Formula; Symmetry; Method; Remark; Result
Na7Si12AgO28; P21/c; ML-DFT-r2SCAN; -; formation enthalpy -2.76 eV atom⁻¹
TiCu2Al on AlN(10-10); -; ML-DFT-r2SCAN; -; interfacial energy γ 2.05 J m-2
P6_422 TaSi2(0001) on top of P6_3/mmc LaSeF(0001), lattice match 4; -; ML-r²SCAN+rVV10 with HSE06 band edges; this method failed a lab check; n-SBH 0.17 eV
Ca2H2Se; P-3m1; ML-G0W0 with spin-orbit coupling; -; predicted electronic band gap 3.50 eV